Surrogate-model predictions

Q: What does ML-predicted r²SCAN+rVV10 give for cubic HfRu(100) with an orthorhombic Fe3Al2Si4(021) overlayer?
A: The W_sep is 4.46 J m-2.

Q: What does ML-predicted r²SCAN+rVV10 give for R-3c NdAlO3(01-12) on Pna21 CdP2(100)?
A: The W_sep is 1.32 J m-2.

Q: What does ML-predicted r²SCAN+rVV10 give for Pnma NiSi(111) on C2/m Ga4GeO8(001) (remark: this method failed a lab check: work of separation)?
A: The W_sep is 2.18 J m-2.

Q: What does ML-predicted r²SCAN+rVV10 give for orthorhombic AuSn4(010) with a rutile-type IrO2(110) overlayer?
A: The W_sep is 2.07 J m-2.

Q: What does ML-predicted r²SCAN+rVV10 give for Pca21 ZrO2(100) on F-43m BeS(100)?
A: The W_sep is 2.09 J m-2.

Q: What does ML-predicted r²SCAN+rVV10 give for orthorhombic CaAg(010) with a tetragonal Nb5Te4(110) overlayer?
A: The W_sep is 0.93 J m-2.

Q: What does ML-predicted r²SCAN+rVV10 give for Zn(0001) on La2SiO5(−101) (X1 oxyorthosilicate structure) (remark: this method failed a lab check: a work of adhesion's change between two substrates)?
A: The W_sep is 0.69 J m-2.

Task: estimate the ML-predicted r²SCAN+rVV10 result for rhombohedral RbSmS2(10-14) with a hexagonal Sr(10-10) overlayer (remark: this method failed a lab check: work of separation).
Answer: W_sep 0.95 J m-2

Q: What does ML-predicted r²SCAN+rVV10 give for tetragonal BaMoO4(001) with a PbFCl-type NdSF(001) overlayer?
A: The W_sep is 1.02 J m-2.

Q: What does ML-predicted r²SCAN+rVV10 give for stannite-type Cu2CdSnTe4(103) with a hexagonal Zn(0001) overlayer (remark: this method failed a lab check: work of separation)?
A: The W_sep is 0.59 J m-2.

Q: What does ML-predicted r²SCAN+rVV10 give for hexagonal MoSe2(0001) with a tetragonal PbClF(001) overlayer?
A: The W_sep is 0.25 J m-2.

Q: What does ML-predicted r²SCAN+rVV10 give for hexagonal LiPd(0001) with a bcc Cs(111) overlayer?
A: The W_sep is 1.43 J m-2.

Q: What does ML-predicted r²SCAN+rVV10 give for orthorhombic YGe(010) with an orthorhombic Mo2C(010) overlayer?
A: The W_sep is 3.13 J m-2.

Q: What does ML-predicted r²SCAN+rVV10 give for Fm-3m TaC(100) on P63/mmc Mg(0001)?
A: The W_sep is 1.45 J m-2.

Task: estimate the ML-predicted r²SCAN+rVV10 result for tetragonal Hf2Ge(211) with a cubic Laves phase NdMg2(111) overlayer.
Answer: W_sep 2.4 J m-2

Q: What does ML-predicted r²SCAN+rVV10 give for hexagonal MoSe2(0001) with a cubic KMgF3(100) overlayer?
A: The W_sep is 0.37 J m-2.